Machine-learning estimates, not calculations

zirconium(0001) bonded to MnP-structured platinum silicide (011)
functional: surrogate r2SCAN+rVV10
remark: this method has passed no lab check, and failed one on pairs that react
work of separation: 4.07 J/m²

iron(110) bonded to scheelite-structured calcium molybdate (001)
functional: surrogate r2SCAN+rVV10
remark: this method failed a lab check: a work of adhesion's change between two substrates
work of separation: 1.48 J/m²

lanthanum copper oxysulfide (101) covered by AlGaN2(100) [wurtzite (11-20)]
functional: surrogate r2SCAN+rVV10
work of separation: 1.24 J/m²

indium(101) covered by rhodium(111)
functional: surrogate r2SCAN+rVV10
work of separation: 3.31 J/m²